Estimates, from a fitted model

# ML-estimated band gap [eV]
AgCl0.9Br0.1: 3.02
KYZn3CdSe6: 2.24
Rb2Sb3.7Dy0.3S7: 1.83
KBi0.3Y0.7Se2O6: 3.95
TeH3Br3C: 2.59
Ba2AsPSe5: 1.84
MoLi3Se4: 2.12
Ag3As0.9Bi0.1Se3: 1.75
FeSnS3: 1.09
Al0.79In0.21P: 2.41
ScAgGeSe4 (space group Imma, No. 74): 1.11
InN0.8O0.2: 1.14
Cs0.12Rb0.88CdPO4: 4.70
K2.75Na0.25Sb: 1.10
Hg3PO4F: 3.16
CeV1.8Cr0.2BiS8: 0.74
Ni0.5Ge0.25Sn0.75Pb1.75S4: 1.28
RbGd3Se5: 1.99
Pb0.6Ba0.4F2: 5.44
Lu2.6Yb0.4RuO7 (space group Amm2, No. 38): 1.45
K2AgBiCl6: 2.70
Na2Ir(IO3)6: 2.14
Mn0.77Zn0.23WO4: 2.82
TiPBr7O: 2.32